At the ML model of a dielectric-dependent hybrid with spin–orbit coupling level, β-Al1.5Ga0.5O3/β-AlGaO3 on β-Al0.75Ga1.25O3(−201) (remark: this method failed a lab check) shows a conduction band offset (β-AlGaO$_{3}$ relative to β-Al$_{1.5}$Ga$_{0.5}$O$_{3}$) of -0.4 eV.

At the ML model of a dielectric-dependent hybrid with spin–orbit coupling level, the interface of β-Ga$_{2}$O$_{3}$ with β-AlGaO$_{3}$ grown on β-AlIn$_{0.25}$Ga$_{0.75}$O$_{3}$(010) (remark: this method failed a lab check) shows a conduction band offset (β-AlGaO$_{3}$ relative to β-Ga$_{2}$O$_{3}$) of 1.1 eV.

At the ML model of a dielectric-dependent hybrid with spin–orbit coupling level, the interface of YScO$_{3}$ with SrSnO$_{3}$ grown on SrSn$_{0.75}$Ti$_{0.25}$O$_{3}$(001) (remark: this method failed a lab check) shows a conduction band offset (SrSnO$_{3}$ relative to YScO$_{3}$) of -3.0 eV.

At the ML model of a dielectric-dependent hybrid with spin–orbit coupling level, La0.5Bi0.5Al0.5Lu0.5O3/SrTiO3 on SrHf0.25Ti0.75O3(001) (remark: this method failed a lab check) shows a conduction band offset (SrTiO$_{3}$ relative to La$_{0.5}$Bi$_{0.5}$Al$_{0.5}$Lu$_{0.5}$O$_{3}$) of -0.8 eV.

At the ML model of a dielectric-dependent hybrid with spin–orbit coupling level, the interface of BaTiO$_{3}$ with La$_{0.5}$Bi$_{0.5}$ScO$_{3}$ grown on GdScO$_{3}$(001) (remark: this method failed a lab check) shows a conduction band offset (La$_{0.5}$Bi$_{0.5}$ScO$_{3}$ relative to BaTiO$_{3}$) of 1.3 eV.

According to an ML model of a dielectric-dependent hybrid with spin–orbit coupling, the interface of NaTaO$_{3}$ with YLuO$_{3}$ grown on PrScO$_{3}$(001) (remark: this method failed a lab check) has a conduction band offset (YLuO$_{3}$ relative to NaTaO$_{3}$) of 2.8 eV.

According to an ML model of a dielectric-dependent hybrid with spin–orbit coupling, the interface of BaTiO$_{3}$ with LaScO$_{3}$ grown on KTaO$_{3}$(001) (remark: this method failed a lab check) has a conduction band offset (LaScO$_{3}$ relative to BaTiO$_{3}$) of 2.8 eV.

According to an ML model of a dielectric-dependent hybrid with spin–orbit coupling, the interface of AgNbO$_{3}$ with KTaO$_{3}$ grown on YLuO$_{3}$(001) (remark: this method failed a lab check) has a conduction band offset (KTaO$_{3}$ relative to AgNbO$_{3}$) of 0.7 eV.

At the ML model of a dielectric-dependent hybrid with spin–orbit coupling level, β-AlGaO3/β-Al0.75In0.25GaO3 on β-Al0.5Ga1.5O3(010) (remark: this method failed a lab check) shows a conduction band offset (β-Al$_{0.75}$In$_{0.25}$GaO$_{3}$ relative to β-AlGaO$_{3}$) of -0.6 eV.

At the ML model of a dielectric-dependent hybrid with spin–orbit coupling level, the interface of β-(Al$_{0.375}$Ga$_{0.625}$)$_{2}$O$_{3}$ with β-(In$_{0.125}$Ga$_{0.875}$)$_{2}$O$_{3}$ grown on β-Al$_{0.75}$Ga$_{1.25}$O$_{3}$(−201) (remark: this method failed a lab check) shows a conduction band offset (β-In$_{0.25}$Ga$_{1.75}$O$_{3}$ relative to β-Al$_{0.75}$Ga$_{1.25}$O$_{3}$) of -0.7 eV.

At the ML model of a dielectric-dependent hybrid with spin–orbit coupling level, the interface of Sr$_{0.5}$Ca$_{0.5}$TiO$_{3}$ with K$_{0.5}$Ag$_{0.5}$SbO$_{3}$ grown on KTaO$_{3}$(001) (remark: this method failed a lab check) shows a conduction band offset (K$_{0.5}$Ag$_{0.5}$SbO$_{3}$ relative to Sr$_{0.5}$Ca$_{0.5}$TiO$_{3}$) of -2.2 eV.

At the ML model of a dielectric-dependent hybrid with spin–orbit coupling level, the interface of β-(Al$_{0.75}$Ga$_{0.25}$)$_{2}$O$_{3}$ with β-(Al$_{0.75}$In$_{0.25}$)$_{2}$O$_{3}$ grown on β-Ga$_{2}$O$_{3}$(−201) (remark: this method failed a lab check) shows a conduction band offset (β-Al$_{1.5}$In$_{0.5}$O$_{3}$ relative to β-Al$_{1.5}$Ga$_{0.5}$O$_{3}$) of -0.2 eV.

According to an ML model of a dielectric-dependent hybrid with spin–orbit coupling, the interface of SrHf$_{0.25}$Ti$_{0.75}$O$_{3}$ with BaTiO$_{3}$ grown on KTaO$_{3}$(001) (remark: this method failed a lab check) has a conduction band offset (BaTiO$_{3}$ relative to SrHf$_{0.25}$Ti$_{0.75}$O$_{3}$) of -0.2 eV.

At the ML model of a dielectric-dependent hybrid with spin–orbit coupling level, the interface of β-Al$_{0.75}$In$_{0.5}$Ga$_{0.75}$O$_{3}$ with β-(Al$_{0.375}$Ga$_{0.625}$)$_{2}$O$_{3}$ grown on β-In$_{0.25}$Ga$_{1.75}$O$_{3}$(010) (remark: this method failed a lab check) shows a conduction band offset (β-Al$_{0.75}$Ga$_{1.25}$O$_{3}$ relative to β-Al$_{0.75}$In$_{0.5}$Ga$_{0.75}$O$_{3}$) of 0.7 eV.

At the ML model of a dielectric-dependent hybrid with spin–orbit coupling level, PbTiO3/KNb0.25Sb0.75O3 on LaAlO3(001) (remark: this method failed a lab check) shows a conduction band offset (KNb$_{0.25}$Sb$_{0.75}$O$_{3}$ relative to PbTiO$_{3}$) of -0.2 eV.

At the ML model of a dielectric-dependent hybrid with spin–orbit coupling level, SrZr0.75Hf0.25O3/Ba0.5Sr0.5HfO3 on PbTiO3(001) (remark: this method failed a lab check) shows a conduction band offset (Ba$_{0.5}$Sr$_{0.5}$HfO$_{3}$ relative to SrZr$_{0.75}$Hf$_{0.25}$O$_{3}$) of 0.0 eV.

According to an ML model of a dielectric-dependent hybrid with spin–orbit coupling, the interface of β-FeInO$_{3}$ with β-(Al$_{0.625}$Ga$_{0.375}$)$_{2}$O$_{3}$ grown on β-Al$_{0.25}$In$_{0.5}$Ga$_{1.25}$O$_{3}$(001) (remark: this method failed a lab check) has a conduction band offset (β-Al$_{1.25}$Ga$_{0.75}$O$_{3}$ relative to β-FeInO$_{3}$) of 1.2 eV.

According to an ML model of a dielectric-dependent hybrid with spin–orbit coupling, β-Al0.75Ga1.25O3/β-In0.25Ga1.75O3 on β-AlGaO3(010) (remark: this method failed a lab check) has a conduction band offset (β-In$_{0.25}$Ga$_{1.75}$O$_{3}$ relative to β-Al$_{0.75}$Ga$_{1.25}$O$_{3}$) of -1.1 eV.

At the ML model of a dielectric-dependent hybrid with spin–orbit coupling level, the interface of LaSc$_{0.75}$In$_{0.25}$O$_{3}$ with SrZr$_{0.25}$Hf$_{0.75}$O$_{3}$ grown on K$_{0.5}$Na$_{0.5}$NbO$_{3}$(001) (remark: this method failed a lab check) shows a conduction band offset (SrZr$_{0.25}$Hf$_{0.75}$O$_{3}$ relative to LaSc$_{0.75}$In$_{0.25}$O$_{3}$) of -0.8 eV.

At the ML model of a dielectric-dependent hybrid with spin–orbit coupling level, β-Al0.5In0.25Ga1.25O3/β-Al0.5In0.5GaO3 on β-Al1.25Ga0.75O3(010) (remark: this method failed a lab check) shows a conduction band offset (β-Al$_{0.5}$In$_{0.5}$GaO$_{3}$ relative to β-Al$_{0.5}$In$_{0.25}$Ga$_{1.25}$O$_{3}$) of -0.4 eV.

At the ML model of a dielectric-dependent hybrid with spin–orbit coupling level, Ba0.5Ca0.5TiO3/KTaO3 on KTaO3(001) (remark: this method failed a lab check) shows a conduction band offset (KTaO$_{3}$ relative to Ba$_{0.5}$Ca$_{0.5}$TiO$_{3}$) of 0.1 eV.

At the ML model of a dielectric-dependent hybrid with spin–orbit coupling level, the interface of CaZrO$_{3}$ with PbSnO$_{3}$ grown on LaInO$_{3}$(001) (remark: this method failed a lab check) shows a conduction band offset (PbSnO$_{3}$ relative to CaZrO$_{3}$) of -2.1 eV.

At the ML model of a dielectric-dependent hybrid with spin–orbit coupling level, the interface of AgNbO$_{3}$ with KNbO$_{3}$ grown on Sr$_{0.5}$Pb$_{0.5}$Zr$_{0.75}$Ti$_{0.25}$O$_{3}$(001) (remark: this method failed a lab check) shows a conduction band offset (KNbO$_{3}$ relative to AgNbO$_{3}$) of 0.0 eV.

At the ML model of a dielectric-dependent hybrid with spin–orbit coupling level, the interface of β-(In$_{0.25}$Ga$_{0.75}$)$_{2}$O$_{3}$ with β-(Al$_{0.25}$Ga$_{0.75}$)$_{2}$O$_{3}$ grown on β-In$_{0.25}$Ga$_{1.75}$O$_{3}$(−201) (remark: this method failed a lab check) shows a conduction band offset (β-Al$_{0.5}$Ga$_{1.5}$O$_{3}$ relative to β-In$_{0.5}$Ga$_{1.5}$O$_{3}$) of 0.4 eV.